These calculated values have been blurred a little, so none is exact

approximate HSE06 run on hexagonal BN, first-neighbour pair formed by a vacant B site and Mg at a site normally held by B (remark: Mg_B–v_B(-1) has rearranged away from the named sites; Mg_B–v_B(-2) may not be converged; Mg_B–v_B can rearrange into a lower defect) finished: transition level above valence band (-1/-2) = 2.67 eV
approximate HSE06 run on 4H-SiC, Ti atom occupying a Si site beside Cl replacing a C atom finished: thermodynamic charge transition level (+3/+2) from the valence band = 1.93 eV
approximate HSE06 run on wurtzite GaN, Be_Ga-Fe_Ga pair finished: ε(0/-1) above the valence band maximum = 0.26 eV
approximate HSE06 run on Hf0.5Zr0.5O2 in hafnia's polar orthorhombic form, with Hf and Zr in alternate (001) planes, Si at a site normally held by Hf as a nearest neighbour of the Si-on-Hf substitution finished: +1/0 thermodynamic level (from VBM) = 0.33 eV
approximate r2SCAN run on InGaAs2 [P-4m2], Ni atom at an interstitial site in the 0 charge state, ordered zinc-blende finished: diffusion barrier (in all three dimensions) = 0.79 eV
approximate HSE06 run on HfO2 [Pca21], vacancy of O next to interstitial H (remark: the atom fills the vacancy) finished: transition level for +1/-1 relative to the VBM = 4.58 eV
approximate HSE06 run on theta-Al2O3, fluorine atom occupying an oxygen site next to fluorine on the oxygen site finished: transition level above valence band (+2/0) = 4.63 eV
approximate HSE06 run on beta-Si3N4 [P63/m], nearest-neighbor pair of titanium in place of one silicon atom and aluminum at a silicon site finished: binding energy (positive if they attract) (between neutral defects) = 0.34 eV
approximate HSE06 run on CaF2 [Fm-3m], Ga migration by the vacancy mechanism, fluorite-type, on Ca's site, paired with a vacancy of Ca, charge -1 finished: long-range migration barrier (in all three dimensions) = 1.47 eV
approximate r2SCAN run on Y2O3, interstitial Au, q = -1, bixbyite finished: migration barrier (in all three dimensions) = 1.72 eV
approximate r2SCAN run on quartz-type GeO2, Ga interstitial, q = +1 (remark: The lowest form's or the saddle's largest moves, in the smaller cell and then in HSE06, add up to over 0.8 Å, so HSE06's value is less sure) finished: activation energy for migration (along [0 0 1]) = 1.4 eV
approximate HSE06 run on zinc-blende InP, O_P-Se_P pair (remark: the host may rearrange around O_P–Se_P(0)) finished: E_B (neutral) = 0.28 eV
approximate HSE06 run on wurtzite ZnO, nitrogen substituting for oxygen next to sulfur replacing an oxygen atom (remark: N_O–S_O can rearrange into a lower defect) finished: energy released by the reaction N_O(+2) + S_O(0) → N_O–S_O(+2) = 0.95 eV
approximate HSE06 run on Ge-I, Bi-on-Ge substitution and substitutional C on the Ge site on neighbouring sites finished: position of the +1/0 level above the VBM = 0.31 eV
approximate HSE06 run on cubic diamond (C), first-neighbour pair formed by Ge at a site normally held by C and the C monovacancy finished: E_C − ε(0/-1) = 3.37 eV
approximate HSE06 run on bixbyite In2O3, single Ga atom replacing In paired with one Ti atom in place of a host In atom at nearest-neighbour distance finished: binding energy, neutral complex from neutral partners = 0.25 eV
approximate HSE06 run on hexagonal La2O3 [P-3m1], single F atom replacing O paired with the Sr-on-La substitution at nearest-neighbour distance finished: transition level above valence band (0/-2) = 5.5 eV
approximate HSE06 run on rhombohedral LaAlO3, nearest-neighbour pair of Hf on the Al sublattice and a vacancy on the La sublattice (remark: the host may rearrange around Hf_Al–v_La(0)) finished: neutral complex dissociation energy = 4.95 eV
approximate HSE06 run on α-quartz SiO2, N_O-S_O pair finished: 0/-1 ionization level above the VBM = 3.6 eV
approximate HSE06 run on silicon, Te on Si's site next to a vacancy of Si (remark: the host may rearrange around v_Si(-2)) finished: fixed-charge binding energy for Te_Si(+1) + v_Si(-2) → Te_Si–v_Si(-1) = 2.99 eV
approximate HSE06 run on monoclinic ZrO2 [P21/c], Nb_Zr-Sc_Zr pair finished: charge-conserving binding energy for Nb_Zr(+1) + Sc_Zr(0) → Nb_Zr–Sc_Zr(+1) = -0.33 eV
approximate HSE06 run on HfSiO4, N_O bound to a nearest-neighbour O vacancy in charge state -1, zircon-type (remark: At the highest saddle the closed shell isn't the lowest electronic state) finished: rate-limiting migration barrier (along [0 1 0]) = 3.82 eV
approximate HSE06 run on w-AlN, 1NN complex of Hf substituting for Al with substitutional S on the N site finished: binding energy of the pair in charge state +1 = 0.2 eV
approximate HSE06 run on zinc-blende CdTe, In on Cd's site next to a vacancy of Cd finished: defect-pair binding energy for In_Cd(+1) + v_Cd(-2) → In_Cd–v_Cd(-1) = 0.28 eV